ML estimates for possibly hypothetical materials

crystal	symmetry	functional	magnetisation [T]
Ag4IrNb	F-43m	ML-r²SCAN	0.02
FeNa2O2	P4_2/nmc	ML-r²SCAN+U	0.00